# Surrogate-model predictions for real and hypothetical materials (not simulated directly)

When the GaSe(0001) [P6_3/mmc]/CdTe(111)B interface is calculated with ML-r²SCAN+rVV10 with HSE06 band edges, the valence offset (film less substrate) is -0.66 eV. We ran ML-r²SCAN+rVV10 with HSE06 band edges on the PbF4(001)/MoSe2(0001) interface and found that its valence offset (film less substrate) is -3.61 eV. When R-3m MgAl2Se4(0001) on R3m ZrCl2(0001) is calculated with ML-r²SCAN+rVV10 with HSE06 band edges, the valence offset (film less substrate) is -0.81 eV. We ran ML-r²SCAN+rVV10 with HSE06 band edges on the TmN(100)/Cu3VS4(110) interface (remark: 4f levels left out) and found that its valence offset (film less substrate) is 0.62 eV.